Calculated results with some random noise added

Task: estimate the approximate HSE06 result for a complex of Be in place of one In atom and Mg on the In site in zinc-blende InP.
Answer: binding energy (positive if they attract) (Fermi level at the valence band's top) 0.64 eV

Task: estimate the approximate HSE06 result for Ca on Hf's site next to La on Hf's site in monoclinic HfO2 (remark: the host may rearrange around Ca_Hf–La_Hf(0); the host may rearrange around Ca_Hf(0)).
Answer: neutral binding energy 1.09 eV

Task: estimate the approximate HSE06 result for the Nb_Zr-F_i pair in monoclinic ZrO2 (remark: Nb_Zr–F_i can rearrange into a lower defect; the host may rearrange around F_i(0); F_i can rearrange into a lower defect).
Answer: neutral binding energy 2.39 eV

Task: estimate the approximate HSE06 result for Al occupying one Ga site next to a single Sc atom replacing Ga in hexagonal GaN.
Answer: E_B (neutral) 0 eV

Task: estimate the approximate HSE06 result for substitutional B on the Si sublattice next to a F_i interstitial in diamond cubic Si [Fd-3m].
Answer: binding energy (Fermi level at the conduction band's bottom) 0.06 eV

Task: estimate the approximate HSE06 result for C on O's site next to Ga on Si's site in α-quartz SiO2 [P3221] (remark: C_O–Ga_Si(+3) can rearrange into a lower defect; C_O–Ga_Si(+3) may not be converged; C_O–Ga_Si can rearrange into a lower defect; the host may rearrange around C_O–Ga_Si(+3)).
Answer: fixed-charge binding energy (q = +3) 6.07 eV

Task: estimate the approximate HSE06 result for Cl on C's site next to vanadium (V, which isn't a vacancy) on Si's site in 4H-SiC [P63mc].
Answer: binding energy (positive if they attract) (Cl_C(+1) + vanadium_Si(-1) → Cl_C–vanadium_Si(0)) 1.41 eV

Task: estimate the approximate HSE06 result for the Ca_Ga-Fe_Ga pair in beta-Ga2O3 [C2/m].
Answer: energy lowering upon pairing, Ca_Ga(0) + Fe_Ga(+1) → Ca_Ga–Fe_Ga(+1) 0.77 eV